Estimated by a model fitted to DFT

{"compound": "fluorite CaF2", "system": "Ti_Ca-Cu_i pair", "method": "estimated HSE06", "binding energy (Ti_Ca⁺¹ + Cu_i⁺¹ → (Ti_Ca–Cu_i)⁺², energy released on pairing) [eV]": 0.17}